Approximate values from a learned model for materials that may not exist (not simulated directly)

compound  symmetry  theory  νd
BaGeSi3O9  Ama2  ML-r2SCAN shifted to the HSE06 gap  72
orthorhombic H₁₀C₁₄Br₄O₃  Cmcm, orthorhombic  ML-r2SCAN+rVV10 shifted to the HSE06 gap  20.7
Ba2AuO2Br  R-3m  ML-r2SCAN shifted to the HSE06 gap  21.1
triclinic Pb₁₁H₁₀Nb₂O₆  P-1, triclinic  ML-r2SCAN+rVV10 shifted to the HSE06 gap  7.3
triclinic C₇H₁₁O₁₅S₂Sc₃  P-1, triclinic  ML-r2SCAN+rVV10 shifted to the HSE06 gap  37.4
monoclinic scandium orthotantalate  C2/c, monoclinic  ML-r2SCAN shifted to the HSE06 gap  38.3
monoclinic C₄H₁₂N₆O₄S₂  C2/c, monoclinic  ML-r2SCAN+rVV10 shifted to the HSE06 gap  17.8
trigonal CaCrTeO₆  P312, trigonal  ML-r2SCAN+rVV10 shifted to the HSE06 gap  14.8
monoclinic Mg₂GaAsO₆  C2/c, monoclinic  ML-r2SCAN shifted to the HSE06 gap  47.6
rhombohedral CaAgSeBr  R-3m, rhombohedral  ML-r2SCAN+rVV10 shifted to the HSE06 gap  12.7
tetragonal AgGaI₄  I-4, tetragonal  ML-r2SCAN+rVV10 shifted to the HSE06 gap  13.9
monoclinic Al₂BaF₈  C2/m, monoclinic  ML-r2SCAN+rVV10 shifted to the HSE06 gap  124
LiTlLa2W4O16  C2/c  ML-r2SCAN shifted to the HSE06 gap  26.3
monoclinic Y(OH)₂F  P2₁/m, monoclinic  ML-r2SCAN shifted to the HSE06 gap  69
orthorhombic amminetrihydridoboron  Cmc2₁, orthorhombic  ML-r2SCAN+rVV10 shifted to the HSE06 gap  57.7
RbKCs2I4  P2/m  ML-r2SCAN+rVV10 shifted to the HSE06 gap  28.1